According to ML-HSE06 + spin-orbit coupling, the In0.5625Ga0.4375As/Si0.6875Ge0.3125 heterojunction (substrate: GaAs0.8125Sb0.1875(110)) (remark: this method failed a lab check) has a hole barrier from the first layer into the second layer of 0.01 eV.
According to ML-DFT-HSE06, the point defect Se_i in Mg2HgCdSe4 (P21/c, no. 14) (remark: further charges may be stable) has an E(0/−) - E_VBM of 2.01 eV.
At the ML-DFT-r2SCAN level, K2LiPaS4 (P2/m, no. 10) shows a r2SCAN-BTE orientationally averaged lattice thermal conductivity at 300 K in the isotopically pure limit of 1.73 W/(m K).
According to ML-r2SCAN+rVV10, I41/amd MoB(001) on P63mc AlN(11-20) (remark: this method failed a lab check) has a work of separation (WoS) of 2.29 J/m2.
At the ML-HSE06 + spin-orbit coupling level, Al0.375Ga0.625As0.375Sb0.625/InP on InP(001) (remark: this method failed a lab check) shows a hole barrier from the first layer into the second layer of 0.82 eV.
According to ML-DFT-r2SCAN, a-SiO2/(Tb,Be)O_x/a-HfO2 (Tb:Be = 75:25 in the interlayer) (remark: a learned potential made the glass; this method failed a lab check; the HfO2 is largely crystalline) has a threshold voltage shift of -0.330 V.
According to ML-r2SCAN+U, Mn3S5 (P-1) has a plasma energy ħω_p of 1.17 eV.
At the ML-DFT-r2SCAN level, the (101) surface of LaCu5Sn (Pnma) shows a work function Φ of 3.60 eV.
According to ML-r2SCAN+U and HSE06, Tb2Gd2PdO7 (Pnma, no. 62) has a high-frequency relative permittivity of 4.53.
According to ML-r2SCAN+U, Li2MnHfO4 (Imma, no. 74) has a modulus of elasticity in shear of 63 GPa.
At the ML-DFT-r2SCAN level, non-crystalline Si26.7Sc8O65.3 (remark: a learned potential made the glass) shows a formation energy E_f of -3.06 eV per atom.
According to ML-DFT-r2SCAN, the Lu9Al5S21(02-21) surface (R3, no. 146) has a surface energy per unit area of 0.71 J/m2.
At the ML model of a dielectric-dependent hybrid + spin-orbit coupling level, β-Al0.75Ga1.25O3/β-Y2O3 on β-Ga2O3(010) (remark: this method failed a lab check) shows an electron barrier from the first layer into the second layer of 1.04 eV.
According to ML-r2SCAN+rVV10 with HSE06 band edges, Zn(0001) deposited on MgAl2O4(001) (spinel structure) has an n-type barrier height of 3.15 eV.
According to ML-DFT-r2SCAN, the Sr2CuGa3(11-24) surface (P-6m2, no. 187) has a work function Φ of 3.20 eV.
According to ML-r2SCAN with HSE06 band edges, the point defect Zn_i in NaLaGa4S8 (Fddd, no. 70) (in the growth that favours it most) (remark: further charges may be stable) has an energy of defect formation with the Fermi level at the gap centre of 0.89 eV.
According to ML-r2SCAN+rVV10, C30H28N2O4S4 (P-1, no. 2) has a modulus of elasticity in shear of 5.6 GPa.
At the ML-DFT-r2SCAN level, Ru5ReGe2 (P-4m2, no. 115) shows a formation energy from the elements of -0.08 eV per atom.
At the ML-DFT-r2SCAN level, Sr2Fe5Pt5 (R-3m, no. 166) (remark: without LO-TO splitting) shows a highest phonon wavenumber at q = 0 (without LO–TO splitting) of 265 1/cm.
According to ML-DFT-r2SCAN, the (001) surface of LiScHf5Zr14O39 (P1) (from the bulk band edges) has an IP of 3.59 eV.
At the ML-r2SCAN+rVV10 level, non-crystalline La14.9Ta11.2Hf7.8O66 (remark: a learned potential made the glass) shows a material density of 7.57 g/cm3.
At the ML-DFT-r2SCAN level, a-FeWTa (atomic ratio Fe:W:Ta = 52:38:10) (remark: a learned potential made the glass) shows a ΔE_f of 0.31 eV per atom.
According to ML-r2SCAN+rVV10, 2H-gadolinium diiodide has a modulus of elasticity in shear of 11.8 GPa.
At the ML-DFT-r2SCAN level, NbZr3Co4 (R-3m, no. 166) shows a formation energy from the elements of -0.26 eV per atom.
According to ML-r2SCAN+U, Co3PaO6 (Cmcm, no. 63) has an effective hole mass of 3.18 mₑ.
According to ML-r2SCAN+rVV10, LiSn8SbTe10S4 (R3) has a compression modulus of 28.5 GPa.
At the ML-r2SCAN with HSE06 band edges level, the LaZn/InAs(110) interface (remark: this method failed a lab check) shows an n-type barrier height of -0.55 eV.
At the ML-r2SCAN with HSE06 band edges level, the point defect N_O in Ba3SrSb6O19 (R-3m, no. 166) (in the growth that favours it most) (remark: further charges may be stable) shows an energy of defect formation with the Fermi level at the gap centre of 3.66 eV.
According to ML-DFT-r2SCAN, Mg2Fe6Zn5 (Pm-3, no. 200) has a predicted band-gap energy of 0.00 eV.
According to ML-r2SCAN with HSE06's shift, non-crystalline HfPTe (atomic ratio Hf:P:Te = 17:58:25) (remark: a learned potential made the glass; this method failed a lab check) has a predicted band gap energy by the Tauc method of 1.17 eV.
At the ML-DFT-r2SCAN level, Ti4Sc2Mn3 (C2/m, no. 12) shows a predicted band-gap energy of 0.00 eV.
At the ML model of a dielectric-dependent hybrid + spin-orbit coupling level, the AgTaO3/SrGeO3 heterojunction (substrate: LaScO3(001)) (remark: this method failed a lab check) shows an electron barrier from the first layer into the second layer of -1.47 eV.